Approximate values: calculated results with some random noise added.

Modelling Bi incorporated on Ge or Si sites at the boundary between the Ge layer and the underlying Si(110) (0.8×10¹⁴ per cm²) with approximate r2SCAN, one finds that the energy of segregation from the germanium interior to the interface is about -0.06 eV.
Approximate HSE06 + SOC puts the barrier height for holes going from Al0.5Ga0.5As0.3125P0.6875 to In0.3125Al0.5Ga0.1875P for Al0.5Ga0.5As0.3125P0.6875/In0.3125Al0.5Ga0.1875P on GaAs(001) at 0.30 eV.
The approximate HSE06 prediction for the shift in band alignment of Si0.5Ge0.5 with respect to silicon of C in place of Ge or Si at the interface of Si0.5Ge0.5 on Si(111) (1.95×10¹⁴ per cm²) (remark: the alloy is an ordered stand-in) is about -0.1 eV.
Estimated segregation energy from bulk GaAs for Mn in place of Al or Ga at the interface of Al0.5Ga0.5As on GaAs(001) (1.56×10¹⁴ per cm²) (approximate r2SCAN): 0.04 eV.
The short answer is that the approximate HSE06 segregation energy from bulk Si0.75Ge0.25 for Se substituting for Ge or Si at the Si/Si0.75Ge0.25(001) interface (1.66×10¹⁴ per cm²) (remark: the alloy is an ordered stand-in) is -0.05 eV.
The E_seg at the most stable site obtained with approximate r2SCAN for titanium containing dissolved lithium at 550 kelvin is about -0.26 eV.
The trap level E_t − E_v (6+/4+) obtained with approximate HSE06 for the N-H pair (N(O)–H(i)) in bixbyite indium oxide (Ia-3, #206) (remark: N_O–H_i(+6) is lower with its parts further apart; N_O–H_i(+6) may not be converged; N_O–H_i(+4) may not be converged; the host may rearrange around N_O–H_i(+6)) is 0.09 eV.
Note on the N-Sn pair (N(O)–Sn(Si)) in alpha-quartz silica: E_b (positive if bound) for neutral pair from neutral constituents with approximate HSE06 is 0.32 eV.
The approximate r2SCAN prediction for the highest saddle-point energy for solute jumps of V(Zr)-mediated In(Zr) diffusion in rock-salt zirconium nitride (Fm-3m, #225) is 1.49 eV.
Approximate HSE06 puts the trap depth E_c − E_t (0/2-) for the B-H pair (B(C)–H(i)) in 4H-silicon carbide at about 0.32 eV.
For a crystalline TaTiC2/a-Al2O3 gate stack, with 2 interfacial O atoms per nm² (remark: a learned potential made the glass), the approximate r2SCAN work of separation with slabs frozen at the interface geometry is about 2.64 J m⁻².
In the approximate r2SCAN+rVV10 description of a P-4m2 AlInP2(112) [zincblende (110)]/Ia-3 In2O3(110) stack, the ideal work of separation is 0.54 J m⁻².
In approximate r2SCAN, the solute-vacancy binding energy (positive = attractive) associated with V(Au)-mediated Ta(Au) diffusion in fcc gold (Fm-3m, #225) is 0.11 eV.
Q: What is the approximate r2SCAN segregation energy from bulk In0.5Al0.5P for interstitial F at the In0.5Al0.5P/In0.5Ga0.5P(001) interface (1.55×10¹⁴ per cm²)? A: about -0.1 eV.
Turning to ScP on ZnO(0001) (remark: this method failed its lab check), the approximate r2SCAN with HSE06 band edges electron injection barrier amounts to -0.45 eV.
The approximate r2SCAN vacancy formation energy (E_vf) for Re migration by the vacancy mechanism in W (Im-3m, bcc, on W's site, paired with a vacancy of W) (remark: The final single points moved r2SCAN's barrier by +0.27 eV, so it depends on the k-points, or on which electronic state a run finds) is 3.5 eV.
For B substituting for Si in plane 2 (site 2, 4 Si neighbors) at the a-Ti0.50Si0.50/Si interface, sample 10, the approximate r2SCAN (VASP, relaxed) E_seg (bulk → site) is about -0.45 eV.
Approximate r2SCAN with HSE06 band edges | NbC in contact with ZnO(0001) (remark: this method failed its lab check) | electron injection barrier | -0.20 eV
